formula	space group	system	method	ionization energy [eV]
triclinic La12SnGe4S28(10-2) slab	P1	from the bulk band edges	ML-DFT-HSE06	6.00
tetragonal rubidium sodium selenide RbNaSe(101) slab	P4/nmm	from the bulk band edges	ML-DFT-HSE06	3.71